Estimated by a model fitted to DFT

formula & space group & system & theory & result \\
\hline
monoclinic HfO2 & P21/c & nearest-neighbor pair of a nitrogen interstitial and the oxygen vacancy & ML-predicted HSE06 & binding energy of the complex formed via v_O(+2) + N_i(-1) → v_O–N_i(+1) 2.39 eV \\
corundum (Al2O3) & - & Ge on Al's site next to Se on O's site & estimated HSE06 & pair binding energy (Ge_Al(-1) + Se_O(0) → Ge_Al–Se_O(-1)) 0.63 eV \\